Crystal	Symmetry	Theory	Reflectance at 650 nm [%]
AuPt$_2$Ru$_2$PdHf$_2$	No. 10	ML-r2SCAN	54
Y$_3$CoBi intermetallic	No. 140	ML-r2SCAN+rVV10	45
manganese palladium sodium nitride (Mn$_2$PdNaN)	No. 123	ML-r2SCAN	45
Li8Cu2Ge3	R-3c	ML-r2SCAN	43